Estimates for ideal, clean interfaces

Pm-3m TiRe(110) on Pnma IrSi(101) / estimated r²SCAN+rVV10 / work of separation: 5.7 J/m²
cubic GeTe (110)/rhombohedral Ba3W2O9 (01-12) / estimated r²SCAN+rVV10 / work of separation: 0.5 J/m²
Na(110) on TaN-ended Ta2N(11−21) (ε-Fe2N structure) / estimated r²SCAN+rVV10 (remark: this method has passed no lab check, and failed one on pairs that react) / work of separation: 1.2 J/m²
MAX-phase Zr2InN (0001)/hexagonal V2AlC (0001) / estimated r²SCAN+rVV10 / work of separation: 4.5 J/m²